Calculated results with some random noise added

approximate HSE06 hybrid DFT run on monoclinic HfZrO4 (Pc, #7), C-N pair (CO–NO), ordered alloy structure (remark: a level of C_O–N_O may be missing) finished: charge-state transition level (1+/0) referenced to the VBM = 3.26 eV
approximate HSE06 hybrid DFT run on α-Al2O3 (R-3c), N on O's site next to Zr on Al's site (remark: N_O–Zr_Al(+4) may not be converged; the host may rearrange around N_O–Zr_Al(+4)) finished: charge-state transition level (4+/2+) referenced to the VBM = 0.91 eV
approximate HSE06 hybrid DFT run on AlN, O-Sc pair (ON–ScAl) finished: charge-state transition level (0/1−) referenced to the VBM = 4.91 eV